Surrogate-model predictions

an YPt<sub>2</sub>(100)/FeNi(001) stack was studied in surrogate r²SCAN+rVV10, where its work of separation equals 3.62 J/m². Within surrogate r²SCAN+rVV10, a Ho(10-10)/BaMg<sub>2</sub>As<sub>2</sub>(10-11) stack (remark: this method failed a lab check: work of separation) is found to have a work of separation of 1.29 J/m². Within surrogate r²SCAN+rVV10, a ThSe(100)/BaS<sub>3</sub>(100) stack (remark: this method failed a lab check: work of separation) is found to have a work of separation of 2 J/m². Within surrogate r²SCAN+rVV10, a ScB<sub>12</sub>(110)/TaSb<sub>2</sub>(001) stack is found to have a work of separation of 3.6 J/m².